# Predictions of a model fitted to DFT for materials that may not exist

ML-r²SCAN+rVV10 predicts that amorphous As47Ga18In7Se28 (remark: a learned potential made the glass) has an average coordination number Z of 3.3. ML-r2SCAN predicts that Sr2AuNi2 (C2/m) has an energy of formation including the spin-orbit interaction of -0.23 eV atom⁻¹. ML-r2SCAN predicts that cubic Zn4As6N12Se (No. 217) has a birefringence of 0.000. ML-r2SCAN gives rhombohedral La3Ca2Sb3O14 (No. 166) a largest phonon frequency in the Brillouin zone of 773 1/cm. ML-r²SCAN+rVV10 shifted to the HSE06 gap predicts that triclinic Ag8AlCe7Sr8Te24 (No. 2) has a birefringence Δn at 589 nm of 0.119. ML-r2SCAN predicts that tetragonal Rh8Ni (No. 139) has an absolute DOS spin polarization at EF of 4.2 %. ML-r2SCAN predicts that trigonal PtTeIn2 (No. 164) has an intensity reflection coefficient at 450 nm of 47.9 %. ML-r²SCAN+U gives rhombohedral U3CuRb2O11 (No. 167) (at 300 K) a volumetric heat capacity at constant volume of 2.21 MJ/(m³ K). ML-r2SCAN gives monoclinic SnAg3Sb (No. 11) a lowest principal unscreened plasma frequency of 4.68 eV. ML-r²SCAN+rVV10 gives a neutral Li vacancy in Tl7Li36Te22 (Fm-3m) (Li-rich) a change in total magnetic moment of 0.03 μ_B. ML-r²SCAN and r²SCAN+rVV10 gives Ce3SiAg5W2S15 (P1) a birefringence of 0.151. ML-r2SCAN predicts that rhombohedral MoLuGdO6 (No. 166) has a ∂Eg/∂p of 1 meV/GPa.